Surrogate-model predictions

ML-HSE06 hybrid DFT predicts that an aluminum atom occupying a hafnium lattice site complexed with the chromium interstitial in monoclinic hafnium oxide (No. 14) has a binding energy (energy released on pairing) for Fermi level at the conduction band minimum of 0.14 eV.